These calculated values have been blurred a little, so none is exact

Compound, Space group, System, Theory, Remark, Result
rhombohedral LaAlO3, R-3c, Ca on La's site next to Mg on Al's site, approximate HSE06, the host may rearrange around Ca_La–Mg_Al(+1), (0/+) level relative to the valence band maximum 0.51 eV
monoclinic HfO2, P21/c, La on Hf's site next to N on O's site, approximate HSE06, La_Hf–N_O(+4) may not be converged; the host may rearrange around La_Hf–N_O(+3); the host may rearrange around La_Hf–N_O(+4), (3+/4+) level relative to the valence band maximum 0.49 eV